Estimated by a model fitted to DFT

Crystal; Symmetry; System; Theory; Binding energy (positive if they attract) (As_N(0) + Hf_Ga(+1) → As_N–Hf_Ga(+1)) [eV]
wurtzite GaN; P63mc; As on N's site next to Hf on Ga's site; ML-HSE06; -0.17